Neural-network predictions for materials that may not exist.

Compound & Symmetry & System & Method & Remark & Result \\
\hline
InTi$_{3}$N$_{5}$ & P$\bar{1}$ & - & ML-evGW0 & - & estimated E$_{g}$ 1.50 eV \\
Ca4Ta12Nb9In9Sn2 & P4/mmm & - & ML-r2SCAN meta-GGA & - & bulk modulus B 87 GPa \\
La$_{2}$SbO$_{5}$ & P2$_{1}$/c & - & ML-r2SCAN+rVV10 & - & isotopically pure average lattice thermal conductivity at room temperature (r2SCAN, BTE) 2.07 W m-1 K-1 \\
MgSc4O7 & C2/c & (31-1) surface, from the bulk band edges & ML-HSE06 hybrid DFT & - & VBM depth below vacuum 7.16 eV \\
Ce$_{3}$Mn$_{4}$Ga$_{2}$Cl$_{26}$ & C2/m & - & ML-r2SCAN+U & - & valence-band hole effective mass 9.5 m_e \\
SrY$_{2}$(PO$_{4}$)$_{2}$F$_{2}$ & P$\bar{1}$ & - & ML-r2SCAN meta-GGA & - & ε$_{s}$ 10.2 \\
Al0.5Ga0.5Sb/Al0.375Ga0.625Sb on AlSb(001) & - & - & ML-HSE06 + SOC & this method failed a lab check & conduction band offset ΔE$_{c}$ (positive if lower in Al$_{0.5}$Ga$_{0.5}$Sb) -0.10 eV \\
Bi (0001)/1L-BiOBr & - & - & ML-r2SCAN+rVV10 & - & unrelaxed W$_{sep}$ 0.27 J/m² \\
Ba$_{6}$Ga$_{4}$Ge$_{3}$Ru$_{2}$(31$\bar{2}$) surface & C2/m & - & ML-r2SCAN meta-GGA & - & work function Φ 2.59 eV \\
Na$_{4}$Ga$_{3}$Ge$_{3}$O$_{12}$Br & P$\bar{4}$3n & 300 K & ML-r2SCAN meta-GGA & - & κ$_{lat}$ without phonon-isotope scattering 3.4 W m-1 K-1 \\
Hg$_{x}$Cd$_{1-x}$S (x = 0.4375)/InP on CdS(001) & - & - & ML-HSE06 + SOC & this method failed a lab check & valence band offset ΔE$_{v}$ (positive if lower in InP) -0.50 eV \\
LiAgSc$_{2}$O$_{4}$ & P$\bar{3}$m1 & - & ML-r2SCAN meta-GGA & - & conduction-band effective mass 1.06 m_e \\
Nd$_{3}$Cu$_{4}$Ge$_{2}$ & P$\bar{6}$2m & - & ML-r2SCAN meta-GGA & - & formation energy -0.47 eV/atom \\
Hf3Zn3O & Fd-3m & - & ML-r2SCAN meta-GGA & without LO-TO splitting & top zone-centre optical mode 458 cm^-1 \\
Ca2NiTe4Se10Cl2 & P-1 & - & ML-r2SCAN+U & - & valence-band hole effective mass 1.58 m_e \\
arsenolamprite (As) & - & dilute Hf dopant & ML-r2SCAN+rVV10 & - & solution enthalpy referenced to the pure solute element -0.53 eV \\
Ti$_{6}$CuBi$_{2}$ & P$\bar{6}$2m & neutral titanium vacancy defect (Vac$_\text{Ti}$), titanium chemical potential at its upper limit & ML-r2SCAN meta-GGA & - & ΔE$_{f}$ 1.51 eV \\
EuSc₃(BS₃)₄ & C2/c & - & ML-HSE06 hybrid DFT & - & estimated E$_{g}$ 0.87 eV \\
perovskite GdGaO$_{3}$ & - & 300 K & ML-r2SCAN+U & - & κ$_{lat}$ without phonon-isotope scattering 6.7 W m-1 K-1 \\
ScNbFe$_{4}$(011) surface & Pmma & - & ML-r2SCAN meta-GGA & - & specific surface energy 2.33 J/m² \\
amorphous Si67Zr33 at 2.248 g/cm³ & - & - & ML-r2SCAN meta-GGA & a learned potential made the glass & static relative permittivity ε$_{r}$ 18.5 \\
a-Ge–Si–S (21 at.% Ge, 11 at.% Si and 68 at.% S) & - & - & ML-HSE06 hybrid DFT & a learned potential made the glass & estimated band gap E$_{g}$ excluding band-tail states 3.20 eV \\
HgCd$_{2}$Se$_{3}$ & Fdd2 & ytterbium incorporated on the mercury sublattice (Yb$_\text{Hg}$) & ML-r2SCAN+rVV10 with HSE06 band edges & further charges may be stable & (+/0) defect level above the top of the valence band 0.27 eV \\
ScPt$_{4}$Mg$_{3}$ & I4/mmm & - & ML-r2SCAN meta-GGA & - & estimated E$_{g}$ 0.00 eV \\